Estimates for ideal, clean interfaces

According to ML-predicted r²SCAN+rVV10, orthorhombic ZrSi (001) on orthorhombic K₂Se₃ (110) (remark: this method failed a lab check: work of separation) has an interfacial work of separation of 1.3 J/m2.
At the ML-predicted r²SCAN+rVV10 level, fcc Al (111) on cubic Cs₂PtCl₆ (110) (remark: this method failed a lab check: work of separation) shows an interfacial work of separation of 0.38 J/m2.
At the ML-predicted r²SCAN+rVV10 level, cubic GaN (100) on tetragonal Sr₄P₂O (110) shows an interfacial work of separation of 2.28 J/m2.
At the ML-predicted r²SCAN+rVV10 level, cubic SrF₂ (110) on ferroelectric orthorhombic HfO₂ (110) shows an interfacial work of separation of 1.3 J/m2.
At the ML-predicted r²SCAN+rVV10 level, rhombohedral RbErO₂ (0001) on tetragonal AlInAs₂ (112) [zincblende (110)] shows an interfacial work of separation of 0.3 J/m2.
At the ML-predicted r²SCAN+rVV10 level, Tl (0001)/RuO₂ (100) (remark: this method has passed no lab check, and failed one on pairs that react) shows an interfacial work of separation of 1.15 J/m2.
According to ML-predicted r²SCAN+rVV10, fcc Cu (100) on cubic C (110) (remark: this method failed a lab check: work of separation) has an interfacial work of separation of 3.35 J/m2.
At the ML-predicted r²SCAN+rVV10 level, cubic LaRu₂ (110) on CdSb-type ZnAs (010) (remark: this method failed a lab check: work of separation) shows an interfacial work of separation of 2.71 J/m2.
At the ML-predicted r²SCAN+rVV10 level, trigonal BaZnO₂ (01-12) on orthorhombic SiSe₂ (010) shows an interfacial work of separation of 0.46 J/m2.
At the ML-predicted r²SCAN+rVV10 level, cubic TiIr₃ (100) on L12 VIr₃ (110) shows an interfacial work of separation of 5.93 J/m2.
At the ML-predicted r²SCAN+rVV10 level, fcc Ag (100) on cubic YZn (100) shows an interfacial work of separation of 2.36 J/m2.
According to ML-predicted r²SCAN+rVV10, tetragonal TaP (001) on β-NaN₃ (11-20) (remark: this method failed a lab check: work of separation) has an interfacial work of separation of 2.42 J/m2.
According to ML-predicted r²SCAN+rVV10, CoAl (110)/YF₃ (111) (remark: this method failed a lab check: a work of adhesion's change between two substrates) has an interfacial work of separation of 0.68 J/m2.
According to ML-predicted r²SCAN+rVV10, Fm-3m ScAs(100) on R-3m KErS2(10-14) (remark: this method failed a lab check: work of separation) has an interfacial work of separation of 0.52 J/m2.
According to ML-predicted r²SCAN+rVV10, cubic YSe (100) on cubic Mo₃Ge (100) has an interfacial work of separation of 2.05 J/m2.
At the ML-predicted r²SCAN+rVV10 level, tetragonal Co₂B (110) on hexagonal Re (10-10) shows an interfacial work of separation of 5.02 J/m2.
According to ML-predicted r²SCAN+rVV10, Fm-3m TaC(100) on Pnma BiF3(010) (remark: this method failed a lab check: work of separation) has an interfacial work of separation of 0.9 J/m2.
At the ML-predicted r²SCAN+rVV10 level, orthorhombic YF₃ (010) on orthorhombic LaCrO₃ (001) shows an interfacial work of separation of 1.25 J/m2.
At the ML-predicted r²SCAN+rVV10 level, orthorhombic IrGe (101) on cubic GaN (110) (remark: this method failed a lab check: work of separation) shows an interfacial work of separation of 1.99 J/m2.
According to ML-predicted r²SCAN+rVV10, cubic Fe (110) on orthorhombic CoB (001) has an interfacial work of separation of 4.5 J/m2.
At the ML-predicted r²SCAN+rVV10 level, B2 TiTc (111) on antifluorite Na₂O (111) (remark: this method failed a lab check: work of separation) shows an interfacial work of separation of 1.55 J/m2.
At the ML-predicted r²SCAN+rVV10 level, CrB-type TaB (111) on cubic LaS (100) shows an interfacial work of separation of 1.77 J/m2.
According to ML-predicted r²SCAN+rVV10, hexagonal ZrB₂ (10-11) on tetragonal Hf₅Te₄ (110) has an interfacial work of separation of 1.76 J/m2.
According to ML-predicted r²SCAN+rVV10, tetragonal YSi₂ (001) on orthorhombic ZrGe₂ (001) has an interfacial work of separation of 1.91 J/m2.